Machine-learning estimates, not calculations

surrogate r²SCAN+rVV10 gives a film of As2S3(010) (P21/c) on Sb2Te3(0001) (R-3m) a work of separation of 0.25 J/m².
surrogate r²SCAN+rVV10 predicts that Fm-3m Pt(110) on Pnma SrIn2O4(100) (remark: this method failed a lab check: work of separation) has a work of separation of 2.15 J/m².